Neural-network predictions for possibly hypothetical materials:

ML-r²SCAN+rVV10 run on a-Te0.52Ge0.3Se0.18 (remark: a learned potential made the glass) finished: modulus of elasticity = 19.7 GPa
ML-r²SCAN+rVV10 run on amorphous In7Te89Se4 (remark: a learned potential made the glass) finished: modulus of elasticity = 19.9 GPa
ML-r²SCAN+rVV10 run on a-Hf0.59Li0.25Ba0.16O1.47 (remark: a learned potential made the glass) finished: modulus of elasticity = 98 GPa
ML-r2SCAN meta-GGA run on amorphous Co0.39Zr0.33Cu0.16Ni0.12 alloy (remark: a learned potential made the glass; the modulus is about 15% above a fully relaxed glass's) finished: modulus of elasticity = 106 GPa
ML-r²SCAN+rVV10 run on amorphous silicon-carbon-hydrogen (22 at.% Si, 64 at.% C and 14 at.% H, density 2.297 g/cm³) (remark: a learned potential made the glass) finished: modulus of elasticity = 183 GPa
ML-r²SCAN+rVV10 run on amorphous hafnium zirconium lutetium silicon oxynitride (Zr/(Hf+Zr+Lu+Si) = 0.39, Lu/(Hf+Zr+Lu+Si) = 0.13, Si/(Hf+Zr+Lu+Si) = 0.06, N/(N+O) = 0.29) (remark: a learned potential made the glass) finished: modulus of elasticity = 146 GPa
ML-r²SCAN+rVV10 run on amorphous Si82Mg13Hf5 oxide (remark: a learned potential made the glass) finished: modulus of elasticity = 72 GPa
ML-r²SCAN+rVV10 run on a-B0.43Al0.34Si0.14Zn0.09O1.53 (remark: a learned potential made the glass) finished: modulus of elasticity = 69 GPa